Surrogate-model predictions

Formula	Functional	Work of separation [J/m²]
Pm-3m SrTiO3(100) on P4/nmm WO3(001)	estimated r²SCAN+rVV10	0.6
film of cubic SrTl (111) on bcc Na (110)	estimated r²SCAN+rVV10	0.85
film of hexagonal Be (10-11) on L12 NbRh3 (111)	estimated r²SCAN+rVV10	4.83
film of cubic KCl (100) on tetragonal FeF2 (101)	estimated r²SCAN+rVV10	0.53